Learned estimates of DFT results (not simulated directly)

Formula, Theory, Remark, n-type Schottky barrier height [eV]
MnSi/N-terminated diamond(110) interface, ML-r²SCAN with HSE06 band edges, this method failed a lab check, 2.5
CoSi on AlP(001), ML-r²SCAN with HSE06 band edges, this method failed a lab check, 0.8
"YAg/Si(111) interface, with interfacial Au", ML-r²SCAN with HSE06 band edges, this method failed a lab check, 0.3
VN/diamond(001) interface, ML-r²SCAN with HSE06 band edges, this method failed a lab check, 4.4
YGa6/GaN(10-10) interface, ML-r²SCAN with HSE06 band edges, this method failed a lab check, 0.9
RhPb2 on AlGaN2(10-10), ML-r²SCAN with HSE06 band edges, this method failed a lab check, 2.2
CrSi/β-Ga2O3(001) interface, ML-r²SCAN with HSE06 band edges, this method failed a lab check, 0.5
Ta2Si/AlSb(001) interface, ML-r²SCAN with HSE06 band edges, this method failed a lab check, 1.0
PtBi/H-terminated diamond(001) interface, ML-r²SCAN with HSE06 band edges, this method failed a lab check, 4.9
"Lu5Si3/Si(111) interface, with interfacial Sr", ML-r²SCAN with HSE06 band edges, this method failed a lab check, 0.3
ScB12/AlP(110) interface, ML-r²SCAN with HSE06 band edges, this method failed a lab check, 0.4
Pd5B2/H-terminated diamond(110) interface, ML-r²SCAN with HSE06 band edges, this method failed a lab check, 4.8
ScRh3/ZnS(110) interface, ML-r²SCAN with HSE06 band edges, this method failed a lab check, 1.1
PdGa on 4H-SiC(000-1), ML-r²SCAN with HSE06 band edges, this method failed a lab check, 1.8
IrSn2/4H-SiC(0001) interface, ML-r²SCAN with HSE06 band edges, this method failed a lab check, 1.5
Nb2Se/Si(001) interface, ML-r²SCAN with HSE06 band edges, this method failed a lab check, 0.4
MgAu on O-terminated diamond(001), ML-r²SCAN with HSE06 band edges, this method failed a lab check, 4.0
Er5Si3/Si(110) interface, ML-r²SCAN with HSE06 band edges, this method failed a lab check; 4f levels left out, 0.4
WN/CdS(000-1) interface, ML-r²SCAN with HSE06 band edges, this method failed a lab check, 0.5
RuO2 on ZnO(10-10), ML-r²SCAN with HSE06 band edges, this method failed a lab check, 0.9
Nb3Au on ZnO(000-1), ML-r²SCAN with HSE06 band edges, this method failed a lab check, 0.2
TiCr2/diamond(111) interface, ML-r²SCAN with HSE06 band edges, this method failed a lab check, 4.0
YRh2 on InAlP2(110), ML-r²SCAN with HSE06 band edges, this method failed a lab check, 0.9
"RhPb on Si(001), with segregated Cl", ML-r²SCAN with HSE06 band edges, this method failed a lab check, 0.6
PdAs2/β-Ga2O3(-201) interface, ML-r²SCAN with HSE06 band edges, this method failed a lab check, 1.1
CaMg2 on GaAs(001), ML-r²SCAN with HSE06 band edges, this method failed a lab check, 0.2
VGe2 on GaN(10-10), ML-r²SCAN with HSE06 band edges, this method failed a lab check, 0.7
Sc5Sn3/AlN(000-1) interface, ML-r²SCAN with HSE06 band edges, this method failed a lab check, 2.1
Ti3Cu4/3C-SiC(001) interface, ML-r²SCAN with HSE06 band edges, this method failed a lab check, 0.2
Ta3Au/Ge(111) interface, ML-r²SCAN with HSE06 band edges, this method failed a lab check, 0.5
WC on AlGaN2(000-1), ML-r²SCAN with HSE06 band edges, this method failed a lab check, 1.5
Pt3Sn/AlSb(110) interface, ML-r²SCAN with HSE06 band edges, this method failed a lab check, 1.0